compound & space group & theory & ħω_p (max) [eV] \\
\hline
Y$_2$Zn$_3$GaFe$_4$ & Pmmm, no. 47 & ML-r²SCAN & 3.32 \\
SrBIn$_4$ & Cmcm, no. 63 & ML-r²SCAN & 5.15 \\
Os4RuRh2 & R-3m & ML-r²SCAN & 7.93 \\
Nb$_2$Ir$_3$La$_2$ & C2/m, no. 12 & ML-r²SCAN & 3.66 \\
Mg$_2$Mo$_3$P$_4$ & P$\bar{3}$m1, no. 164 & ML-r²SCAN & 2.95 \\
Sc5NiPb4 & I-42m & ML-r²SCAN & 2.79 \\
DyGa$_{14}$ & R3m, no. 160 & ML-r²SCAN & 5.69 \\
Cu9Te6OsCl6 & Cc & ML-r²SCAN & 1.16 \\
Nb3Ta2C4 & C2/m & ML-r²SCAN & 4.45 \\
Hf$_6$ZnAl & P4/mmm, no. 123 & ML-r²SCAN & 3.39 \\
Ca2AgAs & P21/m & ML-r²SCAN & 0.80 \\
ThTe$_5$ & Cmcm, no. 63 & ML-r²SCAN & 2.05 \\
LiErGe & P-62m & ML-r²SCAN & 1.15 \\
Zr$_3$Ge$_4$In$_2$ & C2/m, no. 12 & ML-r²SCAN & 3.61 \\
Ac2Au3Zn & Fmmm & ML-r²SCAN & 4.59 \\
Ca$_2$Al$_5$Sr & I4/mmm, no. 139 & ML-r²SCAN & 4.36 \\
LaAl3Ge2 & P63/mmc & ML-r²SCAN & 6.29 \\
Sr$_3$Ca$_2$Ga$_{14}$Ni$_{25}$Sb$_6$ & R3m, no. 160 & ML-r²SCAN & 3.55 \\
GaAu2InAl & I-4m2 & ML-r²SCAN & 7.77 \\
Sr8Ga9CuSi3Ag3Au16 & R3m & ML-r²SCAN & 4.47 \\
RhPt$_7$Cu$_4$ & P$\bar{3}$m1, no. 164 & ML-r²SCAN & 7.25 \\
Zr$_6$Al$_5$Ag$_3$Mo$_6$ & P4mm, no. 99 & ML-r²SCAN & 3.23 \\
VMnRu$_4$Si$_2$ & Imma, no. 74 & ML-r²SCAN & 2.95 \\
Sc6Te2S & C2/m & ML-r²SCAN & 2.88 \\